Estimated by a model fitted to DFT

formula & space group & system & functional & remark & result \\
\hline
HfZrO4 & Pc & B_Hf substitutional defect directly beside a vacancy left by a missing Hf atom, an ordered alloy & ML-predicted HSE06 & - & binding energy (Fermi level at the host's own trapped hole's level) 0.72 eV \\
monoclinic HfO2 & P21/c & one In atom in place of a host Hf atom as a nearest neighbour of one As atom in place of a host Hf atom & ML-predicted HSE06 & - & association energy for As_Hf(+1) + In_Hf(-1) → As_Hf–In_Hf(0) 0.43 eV \\
zinc-blende ZnTe & - & interstitial Mg atom [+2] & ML-predicted r2SCAN & - & migration barrier 0.85 eV \\
3C-SiC & F-43m & B on Si's site next to Cl on C's site & ML-HSE06 & shallow levels aren't counted & thermodynamic charge transition level (+1/0) from the valence band 2.13 eV \\
GaSb & - & Ca interstitial, q = +2, zinc-blende & surrogate r2SCAN & - & hopping barrier for long-range diffusion 1.29 eV \\
wurtzite ZnO & - & C-on-O substitution as a nearest neighbour of the Na-on-Zn substitution & ML-predicted HSE06 & - & fixed-charge binding energy (q = +3) 2.8 eV \\
zinc-blende ZnS & - & substitutional W on the Zn sublattice diffusing with a Zn vacancy in charge state -2 & estimated r2SCAN & - & kinetic barrier to long-range diffusion 1.86 eV \\
α-Al2O3 & R-3c & Al monovacancy directly beside C occupying one O site & ML-predicted HSE06 & shallow levels aren't counted & transition level for -3/-4 relative to the VBM 5.44 eV \\
alpha-quartz SiO2 & P3221 & nearest-neighbor pair of an extra, interstitial iron atom and carbon at an oxygen site & ML-predicted HSE06 & - & binding energy (positive if they attract) (Fermi level at the valence band's top) -1.99 eV \\
rock-salt MgO & - & C at an interstitial site paired with the P-on-Mg substitution at nearest-neighbour distance & ML-estimated HSE06 & shallow levels aren't counted & transition level above valence band (+1/0) 4.21 eV \\
TiSi2 & - & N_Si-V_Si pair, C54 & surrogate r2SCAN & - & kinetic barrier to long-range diffusion 1.17 eV \\
zinc-blende InP & F-43m & complex of Be occupying one In site and Ag on the In sublattice at nearest-neighbour separation & surrogate HSE06 & - & pair binding energy (Ag_In(-1) + Be_In(-1) → Ag_In–Be_In(-2)) -0.1 eV \\
beta-Si3N4 & P63/m & Ga substituting for N next to interstitial H & ML-HSE06 & - & defect-pair binding energy for Ga_N(0) + H_i(-1) → Ga_N–H_i(-1) 1.22 eV \\
fluorite CaF2 & - & Cl(F) diffusing via V(F) with charge -1 & estimated r2SCAN & - & activation energy for migration 2.96 eV \\
hexagonal La2O3 & - & Ag on the La sublattice immediately neighbouring a single Ge atom replacing La & surrogate HSE06 & shallow levels aren't counted & thermodynamic charge transition level (-1/-3) from the valence band 3.6 eV \\
bixbyite Sc2O3 & - & interstitial N [+1] & ML-estimated r2SCAN & - & migration barrier 1.55 eV \\
wurtzite AlN & - & B_Al-C_Al complex & surrogate HSE06 & shallow levels aren't counted & ε(-1/-3) referenced to the valence band edge 5.06 eV \\
wurtzite GaN & - & As_Ga-Li_i pair & ML-estimated HSE06 & - & pair binding energy for a Fermi level at the valence band's top -0.94 eV \\
crystalline InGaZnO4, with Ga and Zn ordered in rows & - & Se atom at an interstitial site carrying total charge 0 & ML-r2SCAN & - & migration barrier 0.58 eV \\
CuAu-type InGaAs2 & - & titanium in place of one indium atom beside lanthanum in place of one indium atom, an ordered alloy & ML-estimated HSE06 & - & charge-conserving binding energy for La_In(0) + Ti_In(+1) → La_In–Ti_In(+1) 0.07 eV \\
monoclinic ZrO2 & - & N-on-O substitution immediately neighbouring a single Cd atom replacing Zr & estimated HSE06 & shallow levels aren't counted & ε(+5/+3) referenced to the valence band edge 0.46 eV \\
TaC & Fm-3m & vacancy-mediated Si_Ta (V_Ta partner), rock-salt & ML-estimated r2SCAN & - & migration enthalpy 4.75 eV \\
Cu2O & Pn-3m & B migration by the interstitial mechanism, cuprite, charge +1 & estimated HSE06 & - & activation energy for migration 1.16 eV \\
α-Ge & - & N interstitial paired with substitutional Ti on the Ge site at nearest-neighbour distance & ML-HSE06 & - & binding energy (positive if they attract) (Ti_Ge(0) + N_i(0) → Ti_Ge–N_i(0)) 0.68 eV \\